Estimated by a model fitted to DFT

{"formula": "m-hafnium(IV) oxide", "case": "vacancy–potassium complex (V_O–K_i)", "xc": "estimated HSE", "binding energy (positive if they attract) (v_O(0) + K_i(+1) → v_O–K_i(+1)) [eV]": 0.66}